Properties predicted by machine learning for materials that may not exist (not first-principles results).

compound & symmetry & method & ω$_p$ [eV] \\
\hline
SrB$_{12}$ & Fm-3m, No. 225 & ML-r2SCAN & 3.70 \\